Q: What does ML-r²SCAN+rVV10 give for KHgAuSe2 [P2/c]?
A: The estimated minimum vertical gap between the valence and conduction bands is 1.79 eV.